Machine-learning estimates, not calculations

{"formula": "TiSe2(0001) [P-3m1] grown on CdTe(111)B [F-43m]", "xc": "ML-r2SCAN+rVV10", "remark": "this method failed a lab check: work of separation", "work of separation per unit area [J m⁻²]": 0.35}